Machine-learning estimates, not calculations

Within ML-HSE06, the Li-on-Mg substitution and an interstitial C atom side by side in rock-salt MgO is found to have a fixed-charge binding energy for Li_Mg(-1) + C_i(+1) → Li_Mg–C_i(0) of 1.2 eV.
Within ML-predicted r2SCAN, Mo(i) in the +1 charge state in ZnS (zinc-blende) is found to have an activation energy for migration of 0.89 eV.
Within surrogate HSE06, Pd on Si's site next to Zn on Si's site in diamond cubic Si in Fd-3m is found to have a binding energy (positive if they attract) (Pd_Si(+1) + Zn_Si(-1) → Pd_Si–Zn_Si(0)) of 1.93 eV.
Migration of interstitial Sb in Al2O3 in R-3c (corundum, charge +1) was studied in ML-estimated r2SCAN, where its migration barrier equals 1.89 eV.
Within surrogate HSE06, As interstitial, q = +3 in wurtzite AlN is found to have a migration barrier of 1.64 eV.
Within ML-estimated HSE06, Cu at a site normally held by In with the Na_In substitutional defect as its nearest neighbour in zinc-blende InP (remark: shallow levels aren't counted) is found to have a ε(-3/-4) above the valence band maximum of 1.34 eV.
The 1NN complex of one Ag atom in place of a host Si atom with the O monovacancy in ZrSiO4 in I41/amd was studied in ML-predicted HSE06, where its charge-conserving binding energy for Ag_Si(-2) + v_O(+2) → Ag_Si–v_O(0) equals 3.57 eV.
Sb on Sn's site next to Sr on Sn's site in rutile SnO2 was studied in ML-estimated HSE06, where its binding energy of the complex formed via Sb_Sn(+1) + Sr_Sn(+1) → Sb_Sn–Sr_Sn(+2) equals 0.03 eV.
Within estimated HSE06, interstitial Be next to interstitial Hf in o-HfO2 in Pca21 is found to have a complex binding energy for total charge +2 of 0.85 eV.
Within estimated r2SCAN, Fe on interstitial sites, q = 0 in ZrO2 in P42/nmc (tetragonal) is found to have a migration barrier of 1.36 eV.
Within ML-predicted HSE06, the nearest-neighbour pair of C at an interstitial site and a single C atom replacing O in hexagonal La2O3 is found to have a binding energy associated with C_O(+4) + C_i(+4) → C_O–C_i(+8) of -1.66 eV.
Within ML-estimated HSE06, the Be-on-Ga substitution and interstitial F side by side in crystalline InGaZnO4, with Ga and Zn ordered in rows is found to have a binding energy for Be_Ga(0) + F_i(0) → Be_Ga–F_i(0) of 1.14 eV.
Mobile interstitial Ta in charge state +2 in YOF (rhombohedral) was studied in ML-HSE06, where its migration energy equals 1.8 eV.
Within ML-HSE06, the N_O-Sb_Ti complex in anatase TiO2 in I41/amd is found to have a binding energy (positive if they attract) (Fermi level at the host's own trapped hole's level) of -0.92 eV.
Be on B's site next to interstitial F in cubic BAs in F-43m was studied in ML-HSE06, where its charge-conserving binding energy for Be_B(-1) + F_i(-1) → Be_B–F_i(-2) equals -0.26 eV.
Within ML-estimated HSE06, Mg on the Ga sublattice directly beside substitutional P on the Ga site in ZB GaAs is found to have a binding energy (positive if they attract) (between neutral defects) of 1.31 eV.
The Ca_Al-Y_La complex in rhombohedral LaAlO3 in R-3c was studied in surrogate HSE06 (remark: shallow levels aren't counted), where its transition level below conduction band (+1/0) equals 4.78 eV.
Within ML-r2SCAN, Si on the Zn site paired with a Zn vacancy, q = 0 in ZnTe in F-43m (zinc-blende) is found to have an activation energy for migration of 1.77 eV.
Within ML-estimated HSE06, substitutional molybdenum on the gallium sublattice paired with substitutional zinc on the gallium sublattice in β-Ga2O3 in C2/m (remark: shallow levels aren't counted) is found to have a ε(0/-1) referenced to the valence band edge of 3.6 eV.
Substitutional strontium on the germanium sublattice paired with an extra, interstitial fluorine atom in diamond-cubic Ge in Fd-3m was studied in ML-HSE06, where its binding energy (positive if they attract) (Sr_Ge(0) + F_i(+1) → Sr_Ge–F_i(+1)) equals 1.26 eV.
Interstitially diffusing Co with charge +1 in GeO2 (rutile) was studied in estimated r2SCAN, where its activation energy for migration equals 0.51 eV.
A complex of substitutional B on the Mo sublattice and interstitial Li in molybdenite (MoS2) in P63/mmc was studied in surrogate HSE06, where its binding energy of the pair in charge state 0 equals 0.86 eV.
S at a F site beside a Na atom occupying a Ca site in fluorite CaF2 was studied in ML-estimated HSE06, where its binding energy with the Fermi level at the conduction band's bottom equals -0.17 eV.
A nearest-neighbor pair of a vacant O site and P in place of one O atom in bixbyite In2O3 was studied in estimated HSE06 (remark: shallow levels aren't counted), where its E(+3/+1) − E_VBM equals 1.39 eV.